Surrogate-model predictions for known or invented materials (not first-principles results):

[ML-r2SCAN with HSE06 band edges] Cs6RaSc3Nb2O13 (space group P21, monoclinic), point defect Al_Ra (remark: further charges may be stable): (-/0) acceptor level above the valence band = 1.5 eV
[ML-r2SCAN+rVV10 with HSE06 band edges] MgBe5P4 (space group P2/m, monoclinic), point defect Cu_Be (remark: further charges may be stable): (-/0) acceptor level above the valence band = 0.1 eV
[ML-DD-RSH-CAM] Ge2HfO6 (space group C2/c, monoclinic), point defect Sb_Ge (remark: further charges may be stable): (-/0) acceptor level above the valence band = 5.5 eV
[ML-hybrid DFT (HSE06)] CdCN2 (space group R-3m), Li on Cd's site (remark: further charges may be stable): (-/0) acceptor level above the valence band = 0.1 eV